Estimates, from a fitted model

Each compound, then its ML-estimated thermal conductivity κ [W m⁻¹ K⁻¹]
PdCl4 is 3.3
Ga0.95B0.05N [#186] is 34
SnBa2 is 0.70
B0.9Ga0.1As [#216] is 220
CoMoVNa3O7 is 1.7
NiGeBiO is 11
TiLi2Te3 is 0.9
Sn6Dy2Yb2Er2O21 is 2.4
LaNd2AlO6 is 2.6
MgNa3ICl4 is 1.0
Cu3NbS3.7Se0.3 is 3.2
ZrGeP is 24
In5ScBa2Se5S6 is 0.70
VS3 is 3.8
LaKSi2O6 is 1.9
LaSbTe2O is 1.2
InGeSe3 is 1.5
HfK4O4 is 1.7
Fe1.88Ca0.12O3 is 7.5
Mn0.83Mg0.17Se is 2.6
SrSb2S4 is 1.0
OsAg2F6 is 1.1
Cu3NbS3.54Se0.46 is 2.9
InCl3 (indium trichloride) is 1.7